| compound | space group | method | result |
|---|---|---|---|
| monolayer MoSi2N4 on an Ag (111) electrode | - | ML-r²SCAN+rVV10 | rigid work of separation 0.45 J/m² |
| rhombohedral YBiSe2 (yttrium bismuth selenide) | R-3m | ML-r²SCAN+rVV10 | compression modulus 49.2 GPa |